Estimated by a model fitted to DFT

According to estimated hybrid DFT (HSE06), the (I_O–V_N) defect complex in disilicon dinitride oxide (Cmc21, No. 36) (remark: shallow levels aren't counted) has a charge-state transition level (−/0) referenced to the VBM of 5.25 eV. At the ML-estimated hybrid DFT (HSE06) level, Fe on B's site next to O on N's site in h-BN (P63/mmc) (remark: shallow levels aren't counted) shows a charge-state transition level (0/+) referenced to the VBM of 1.57 eV. At the ML-estimated hybrid DFT (HSE06) level, the (Au_Si–N_i) defect complex in silicon-I (remark: shallow levels aren't counted) shows a charge-state transition level (−/0) referenced to the VBM of 0.73 eV. At the surrogate hybrid DFT (HSE06) level, the (P_Si–Si_i) defect complex in alpha-quartz silica (remark: shallow levels aren't counted) shows a charge-state transition level (0/+) referenced to the VBM of 5.62 eV.